# Neural-network predictions for possibly hypothetical materials

ML-DFT-r2SCAN run on tetragonal Ge2YCu3O6 (P4/mmm, tetragonal) finished: shear modulus = 40 GPa
ML-r2SCAN+rVV10 run on VIn6NiAg3Se14 (P-3m1) finished: shear modulus = 16 GPa